Ta₆S(101̄)/CaMoO₄(001) by ML-r²SCAN+rVV10 with HSE06 band edges (remark: this method failed a lab check) → electron barrier height 0.5 eV
amorphous Ta₄₁Hf₃₂Cu₂₇ (at.%) by ML-r2SCAN (remark: a learned potential made the glass) → E_form 0.1 eV/atom